{"compound": "Sc7V4N12", "space_group": "P-1", "method": "ML-DFT-PBEsol", "bulk modulus K [GPa]": 226}